Estimates, from a fitted model

Columns: ML-estimated highest optical phonon frequency [cm⁻¹]; ML-estimated enthalpy of formation ΔH_f [eV/at.]; ML-estimated bulk modulus [GPa]; ML-estimated thermal conductivity [W/mK]; ML-estimated volume per atom V₀ [Å³]
Sr4Ta2O9 | 810 -3.29 100 2.3 15.3
SrTe₀.₉S₀.₁ | 160 -2.00 39 3.3 36
RbNd(WO₄)₂ | 930 -2.69 100 2.4 14.2
MnC2 (space group I4/mmm) | 1500 0.29 120 26 10.2
Ga0.6In1.4FeS4 | 410 -0.74 52 2.1 21
VCuN₂ | 780 -0.45 170 12 10.8
Cs₂O₂Pd | 520 -1.20 50 1.6 22
Pt₃RuO₈ | 740 -0.71 250 25 10.8
Cs₄SnI₆ | 110 -1.42 9 0.31 50
Cs2TeF6 | 530 -2.58 16 0.68 21
InClO | 600 -1.70 37 6.3 19.0
LaV₄S₈ | 420 -1.36 90 1.6 17.9
Ca₂NiMoO₆ | 800 -2.51 150 2.7 11.4
Ce₅Ge₂C₂ | 430 -0.66 68 1.5 24
VH₃O₄ | 3000 -1.56 31 2.6 9.6
Cs₂PdSi₂ | 660 -0.28 22 1.2 34
Na9Mn3AlCl18 | 340 -1.94 24 0.9 24
Co₂O₈Si₃ | 1100 -2.56 110 4.2 10.9
TiBrSi | 440 -0.95 31 6.2 20
Mo₃O₁₇Sc₂Sr₃Tl₄ | 890 -2.44 53 1.0 16.3
SiAu2F6 (space group Fm-3m) | 780 -2.03 33 1.6 14.4
Mn₀.₃₈Fe₀.₆₂CO₃ | 1400 -1.64 110 3.6 10.1
LiAlS₂ | 470 -1.50 50 10 19.7
LaMg₂H₇ | 1500 -0.41 57 3.6 10.1
SmZnCo₅O₁₀ | 690 -1.77 200 4.8 10.2
MgCrMoO7 | 1000 -2.05 30 2.6 14.9
La₃Mo(ClO₂)₃ | 800 -3.08 80 1.6 16.4
Ba₃Hf₃Si₂O₁₃ | 990 -3.57 120 2.2 14.4
Tb₃PS₅Br₂ | 480 -1.80 45 1.0 24
HoTa₅O₁₄ | 940 -3.23 200 2.2 12.2
SmLuO3 | 630 -3.85 160 2.3 14.0
LuAsS₄ | 430 -0.95 42 2.3 23